Values estimated by a neural network for materials that may not exist

orthorhombic Na2PtO2 (001) with a cubic GeTe (100) overlayer
functional: ML-r2SCAN+rVV10
remark: this method failed a lab check
work of separation W_sep: 0.47 J m⁻²

tetragonal SnO (001) with a hexagonal Mo2GaC (0001) overlayer
functional: ML-r2SCAN+rVV10
remark: this method failed a lab check
work of separation W_sep: 1.99 J m⁻²

Fm-3m YB12(110) on R-3m BaNiF6(11-20)
functional: ML-r2SCAN+rVV10
remark: this method failed a lab check
work of separation W_sep: 3.32 J m⁻²

P21/m TaSe3(001) on P21/c Sr2B2O5(101)
functional: ML-r2SCAN+rVV10
remark: this method failed a lab check
work of separation W_sep: 0.34 J m⁻²

hexagonal ZnO (10-10) with a hexagonal Ti2AlN (0001) overlayer
functional: ML-r2SCAN+rVV10
remark: this method failed a lab check
work of separation W_sep: 3.48 J m⁻²

Pm-3n Mo3Ge(111) on P63mc GaN(11-20)
functional: ML-r2SCAN+rVV10
remark: this method failed a lab check
work of separation W_sep: 3.02 J m⁻²

tetragonal Nb5Si3 (110) with a rhombohedral PrAlO3 (01-12) overlayer
functional: ML-r2SCAN+rVV10
remark: this method failed a lab check
work of separation W_sep: 2.48 J m⁻²

orthorhombic Sb2S3 (100) with an orthorhombic FeSi2 (201) overlayer
functional: ML-r2SCAN+rVV10
remark: this method failed a lab check
work of separation W_sep: 1.09 J m⁻²

cubic AlSb (110) with a tetragonal Ba2SnO4 (001) overlayer
functional: ML-r2SCAN+rVV10
remark: this method failed a lab check
work of separation W_sep: 0.62 J m⁻²

tetragonal ZnGa2Se4 (100) with a cubic ZrCoBi (110) overlayer
functional: ML-r2SCAN+rVV10
remark: this method failed a lab check
work of separation W_sep: 1.23 J m⁻²

Fm-3m Fe(100) on Pnnm OsSb2(110)
functional: ML-r2SCAN+rVV10
remark: this method failed a lab check
work of separation W_sep: 2.28 J m⁻²

cubic NaBr (100) with a cubic Mo (110) overlayer
functional: ML-r2SCAN+rVV10
remark: this method failed a lab check
work of separation W_sep: 0.54 J m⁻²

orthorhombic SrBi2Ta2O9 (100) with a cubic Al (111) overlayer
functional: ML-r2SCAN+rVV10
remark: this method failed a lab check
work of separation W_sep: 2.38 J m⁻²

Pm-3m PrCd(110) on F-43m SiGe(110)
functional: ML-r2SCAN+rVV10
remark: this method failed a lab check
work of separation W_sep: 2.43 J m⁻²

tetragonal WB (001) with a hexagonal Mg (0001) overlayer
functional: ML-r2SCAN+rVV10
remark: this method failed a lab check
work of separation W_sep: 2.44 J m⁻²

tetragonal AgAlTe2 (101) with a tetragonal SrHCl (101) overlayer
functional: ML-r2SCAN+rVV10
remark: this method failed a lab check
work of separation W_sep: 0.54 J m⁻²

hexagonal NbAu2 (11-20) with a tetragonal PrOCl (001) overlayer
functional: ML-r2SCAN+rVV10
remark: this method failed a lab check
work of separation W_sep: 0.87 J m⁻²

orthorhombic CsS (011) with a cubic Li2S (111) overlayer
functional: ML-r2SCAN+rVV10
remark: this method failed a lab check
work of separation W_sep: 0.26 J m⁻²

orthorhombic ScAlN2 (110) [wurtzite (10-10)] with a tetragonal HfO2 (101) overlayer
functional: ML-r2SCAN+rVV10
remark: this method failed a lab check
work of separation W_sep: 2.26 J m⁻²

cubic BN (110) with a trigonal TiSe2 (0001) overlayer
functional: ML-r2SCAN+rVV10
remark: this method failed a lab check
work of separation W_sep: 0.31 J m⁻²

P-6m2 MoC(10-10) on P-3m1 Ta2C(01-11)
functional: ML-r2SCAN+rVV10
remark: this method failed a lab check
work of separation W_sep: 4.67 J m⁻²

P4/mmm MnAl(101) on Fd-3m LiGa(100)
functional: ML-r2SCAN+rVV10
remark: this method failed a lab check
work of separation W_sep: 1.99 J m⁻²

Pnma GaO2H(100) on I41/a HfGeO4(001)
functional: ML-r2SCAN+rVV10
remark: this method failed a lab check
work of separation W_sep: 0.90 J m⁻²

orthorhombic LaAsTe (101) with an orthorhombic Ca3SiO (001) overlayer
functional: ML-r2SCAN+rVV10
remark: this method failed a lab check
work of separation W_sep: 1.06 J m⁻²

Pnma BaSi2O5(100) on R-3m NaHoS2(0001)
functional: ML-r2SCAN+rVV10
remark: this method failed a lab check
work of separation W_sep: 0.93 J m⁻²

R-3 MgPSe3(0001) on P6/mmm LaZn5(0001)
functional: ML-r2SCAN+rVV10
remark: this method failed a lab check
work of separation W_sep: 1.16 J m⁻²

CuRhS2 (110) [I-42d] with a monoclinic HfSe3 (001) overlayer
functional: ML-r2SCAN+rVV10
remark: this method failed a lab check
work of separation W_sep: 0.40 J m⁻²

F-43m CdS(110) on P-3m1 Ni2In3(10-10)
functional: ML-r2SCAN+rVV10
remark: this method failed a lab check
work of separation W_sep: 1.25 J m⁻²

cubic Na2Te (111) with a cubic Au (110) overlayer
functional: ML-r2SCAN+rVV10
remark: this method failed a lab check
work of separation W_sep: 0.87 J m⁻²

orthorhombic CaTi2O4 (001) with a monoclinic As2Te3 (001) overlayer
functional: ML-r2SCAN+rVV10
remark: this method failed a lab check
work of separation W_sep: 1.28 J m⁻²

rhombohedral B6P (0001) with a rhombohedral NiTiO3 (10-11) overlayer
functional: ML-r2SCAN+rVV10
remark: this method failed a lab check
work of separation W_sep: 2.85 J m⁻²

cubic LaMg3 (100) with a tetragonal SnO (001) overlayer
functional: ML-r2SCAN+rVV10
remark: this method failed a lab check
work of separation W_sep: 0.91 J m⁻²